Machine-learning estimates, not calculations

compound & functional & remark & result \\
\hline
P4/nmm CaHCl(001) on F-43m ZnTe(100) & ML-predicted r2SCAN+rVV10 & - & ideal work of separation (W$_{sep}$) 0.2 J/m^2 \\
NdMg$_{2}$(100) (Fd$\bar{3}$m) covered by YH$_{2}$(110) (Fm$\bar{3}$m) & ML-predicted r2SCAN+rVV10 & - & ideal work of separation (W$_{sep}$) 1.6 J/m^2 \\
Bi(01$\bar{1}$2) (R$\bar{3}$m) covered by TaO$_{2}$(100) (P4$_{2}$/mnm) & ML-predicted r2SCAN+rVV10 & - & ideal work of separation (W$_{sep}$) 0.4 J/m^2 \\
P6/mmm TaB2(10-11) on P63/mmc TaS2(0001) & ML-predicted r2SCAN+rVV10 & - & ideal work of separation (W$_{sep}$) 1.3 J/m^2 \\
Ca$_{3}$WO$_{6}$(10$\bar{1}$) (P2$_{1}$/c) covered by AlInP$_{2}$(112) (P$\bar{4}$m2) [zincblende (110)] & ML-predicted r2SCAN+rVV10 & - & ideal work of separation (W$_{sep}$) 1.5 J/m^2 \\
P6/mmm ScB2(11-20) on Pnma BeAl2O4(101) & ML-predicted r2SCAN+rVV10 & this method failed a lab check: work of separation & ideal work of separation (W$_{sep}$) 2.5 J/m^2 \\
SbI$_{3}$(0001) (R$\bar{3}$) covered by Cs$_{2}$TeCl$_{6}$(111) (Fm$\bar{3}$m) & ML-predicted r2SCAN+rVV10 & - & ideal work of separation (W$_{sep}$) 0.2 J/m^2 \\
Pnma SrSnO3(010) on F-43m BeS(110) & ML-predicted r2SCAN+rVV10 & - & ideal work of separation (W$_{sep}$) 1 J/m^2 \\
Li$_{2}$CeP$_{2}$(0001) (P$\bar{3}$m1) covered by Ru$_{2}$Si(001) (Pnma) & ML-predicted r2SCAN+rVV10 & this method failed a lab check: work of separation & ideal work of separation (W$_{sep}$) 1.5 J/m^2 \\
BaH$_{2}$(011) (Pnma) covered by TlI(010) (Cmcm) & ML-predicted r2SCAN+rVV10 & - & ideal work of separation (W$_{sep}$) 0.6 J/m^2 \\
Rb2PtCl6 (110) [Fm-3m] on top of Na2O (110) [Fm-3m] & ML-predicted r2SCAN+rVV10 & - & ideal work of separation (W$_{sep}$) 0.4 J/m^2 \\
Fd-3m LuIr2(110) on Pnma Ca2Ge(011) & ML-predicted r2SCAN+rVV10 & this method failed a lab check: work of separation & ideal work of separation (W$_{sep}$) 2.7 J/m^2 \\
ZnF$_{2}$(101) (P4$_{2}$/mnm) covered by GeO$_{2}$(10$\bar{1}$0) (P3$_{1}$21) & ML-predicted r2SCAN+rVV10 & - & ideal work of separation (W$_{sep}$) 2.2 J/m^2 \\
HoNiSb(110) (F$\bar{4}$3m) covered by BeO(11$\bar{2}$0) (P6$_{3}$mc) & ML-predicted r2SCAN+rVV10 & - & ideal work of separation (W$_{sep}$) 0.7 J/m^2 \\
AlAs(110) (F$\bar{4}$3m) covered by ZnSnAs$_{2}$(100) (I$\bar{4}$2d) & ML-predicted r2SCAN+rVV10 & - & ideal work of separation (W$_{sep}$) 1.1 J/m^2 \\
BaF$_{2}$(111) (Fm$\bar{3}$m) covered by MgTiO$_{3}$(01$\bar{1}$2) (R$\bar{3}$) & ML-predicted r2SCAN+rVV10 & - & ideal work of separation (W$_{sep}$) 1.1 J/m^2 \\
SrGa$_{4}$(101) (I4/mmm) covered by Ta$_{2}$N(11$\bar{2}$$\bar{1}$) (P$\bar{3}$1m) & ML-predicted r2SCAN+rVV10 & - & ideal work of separation (W$_{sep}$) 2.5 J/m^2 \\
TiS$_{3}$(10$\bar{1}$) (P2$_{1}$/m) covered by MoTe$_{2}$(001) (P2$_{1}$/m) & ML-predicted r2SCAN+rVV10 & this method failed a lab check: work of separation & ideal work of separation (W$_{sep}$) 0.3 J/m^2 \\
Fm-3m VN(100) on I4/mmm MoSi2(001) & ML-predicted r2SCAN+rVV10 & - & ideal work of separation (W$_{sep}$) 1.9 J/m^2 \\
SrGeTeO$_{6}$(11$\bar{2}$0) (P312) covered by Mo$_{2}$GaC(0001) (P6$_{3}$/mmc) & ML-predicted r2SCAN+rVV10 & this method failed a lab check: work of separation & ideal work of separation (W$_{sep}$) 3.3 J/m^2 \\
PbSe(100) (Fm$\bar{3}$m) covered by Zr$_{2}$N$_{2}$S(0001) (P6$_{3}$/mmc) & ML-predicted r2SCAN+rVV10 & - & ideal work of separation (W$_{sep}$) 0.6 J/m^2 \\
Ru(0001) deposited on calcite-type CaCO$_{3}$(10$\bar{1}$4) & ML-predicted r2SCAN+rVV10 & this method failed a lab check: a work of adhesion's change between two substrates & separation work 0.9 J/m^2 \\
Tl(0001) deposited on rock salt-type SrO(001) & ML-predicted r2SCAN+rVV10 & this method failed a lab check: a work of adhesion's change between two substrates & separation work 0.6 J/m^2 \\
Bi$_{2}$TeO$_{5}$(100) (Aem2) covered by NaErS$_{2}$(10$\bar{1}$4) (R$\bar{3}$m) & ML-predicted r2SCAN+rVV10 & - & ideal work of separation (W$_{sep}$) 0.6 J/m^2 \\